To the reader: each result here is what a machine-learned model estimates the named functional would give, not a calculation or measurement. Some random noise has been added.

Density functional theory with ML-predicted HSE06 puts the pair binding strength (energy by which the neutral pair lies below its separate neutral constituents) for a complex of the Sr-on-In substitution and interstitial Na at nearest-neighbour separation in InGaZnO4 (P2/m) at 3.4 eV.
In the ML-predicted HSE06 description of HfZrO4 (Pc) with interstitial Na sitting right next to interstitial Al, the neutral complex binding energy is 0.6 eV.
For a system consisting of P on the Mo sublattice and an extra Nb atom on the monolayer side by side in monolayer MoTe2, the ML-predicted HSE06 neutral complex binding energy is 3.4 eV.
Result for the nearest-neighbour pair of Au occupying one Ga site and a single In atom replacing Ga in zinc-blende GaSb, ML-predicted HSE06 level, binding energy (energy released when two neutral defects form a neutral pair): 0.21 eV.
As for the nearest-neighbour configuration of Br at a site normally held by Se and a single F adatom in monolayer MoSe2 (remark: all defects neutral), the binding energy with ML-predicted HSE06 comes out at 2.1 eV.
